Surrogate-model predictions for materials that may not exist

crystal; space group; system; theory; ionization potential [eV]
K3Bi2ScTe6; C2/m; (31-1) surface, from the bulk band edges; ML-r²SCAN+rVV10; 4.78
Mg2OSe(101) surface; Pmmn; from the bulk band edges; ML-r²SCAN; 5.68
KGdS2(01-12) surface; R-3m; from the bulk band edges; ML-HSE; 5.45
In2Si3Te7(100) surface; P21/m; from the bulk band edges; ML-r²SCAN; 4.89
Ba3Ti2O7(100) surface; I4/mmm; from the bulk band edges; ML-r²SCAN; 4.50
Mg3Sb2; P-3m1; (10-11) surface, from the bulk band edges; ML-HSE; 3.89
Gd3MoO7; P212121; (110) surface, from the bulk band edges; ML-r²SCAN; 4.40
CaAl2SiO6(01-1) surface; P1; from the bulk band edges; ML-HSE; 8.26